Surrogate-model predictions

With ML-estimated r2SCAN, we obtain for substitutional N on the O sublattice diffusing with a O vacancy in charge state +1 in monoclinic HfO2 a kinetic barrier to long-range diffusion of 2.31 eV.